Surrogate-model predictions

{"formula": "Fm-3m Co₂MnGe(111)/Pnnm indium monosulfide (010) interface", "xc": "surrogate r2SCAN+rVV10", "remark": "this method failed a lab check: work of separation", "work of interfacial separation [J/m2]": 2.5}